Estimates for ideal, clean interfaces

Q: What does estimated r²SCAN+rVV10 give for hexagonal SrAgP(10-10)/trigonal lanthanum oxide (0001)?
A: The work of separation (WoS) is 0.47 J/m^2.

Task: estimate the estimated r²SCAN+rVV10 result for CoAl(110) on VSi-ended V3Si(001) (A15 structure) (remark: this method has passed no lab check, and failed one on pairs that react).
Answer: interfacial cleavage energy 4.36 J/m^2

Task: estimate the estimated r²SCAN+rVV10 result for I4/mcm Hf2Ge(101) on P-3m1 Ni2In3(01-11).
Answer: work of separation (WoS) 2.54 J/m^2

Q: What does estimated r²SCAN+rVV10 give for hexagonal zinc(0001)/trigonal silica(10-10) (remark: this method failed a lab check: work of separation)?
A: The work of separation (WoS) is 1.61 J/m^2.